ML-r2SCAN+rVV10 gives the (01-12) surface of Nb6Al7 (R-3m) a work function of 4.2 eV.
ML-DFT (r2SCAN) predicts that hexagonal ScOH (P-62c, hexagonal) (temperature: 300) has an isotopically pure average lattice thermal conductivity at room temperature (r2SCAN, BTE) of 17 W/m·K.